crystal, symmetry, case, functional, work function [eV]
ErHf4MgTi2Al, "Pmma, no. 51", (012) surface plane, ML-r2SCAN, 3.64
Ba5Ge2In, I4/mcm, (001) surface, ML-r2SCAN, 2.96
Ba3ScN, "Pnma, no. 62", (100) surface plane, ML-r2SCAN, 2.43
Fe4Pt4Ge, "I4/mmm, no. 139", (001) surface plane, ML-r2SCAN, 4.73